Rough figures, taken from calculations and perturbed at random

Within approximate HSE06, a nearest-neighbor pair of Ca at an Al site and a Be_Al substitution in 2H-AlN is found to have an energy gain upon Be_Al(-1) + Ca_Al(0) → Be_Al–Ca_Al(-1) of 0.83 eV.